# Machine-learning estimates (not simulated directly)

ML-r2SCAN+rVV10 predicts that bilayer SrBr2 (remark: this method failed a lab check) has a work of separation W_sep of 0.219 J m⁻². ML-r2SCAN+rVV10 gives melt-quenched amorphous (Ta2O5)0.447(SiO2)0.374(Y2O3)0.179 (remark: a learned potential made the glass) a ρ of 6.13 g cm⁻³. ML-DFT (r2SCAN) predicts that RhBi on an AlSb(001) substrate has an interface energy per unit area of 0.05 J m⁻². an ML model of the study of adsorption in HSE06 (starting from r2SCAN+rVV10's structures) gives the (10-11) surface of CdMg2P2 (space group P-3m1) a CO adsorption energy (HSE06) of -0.26 eV.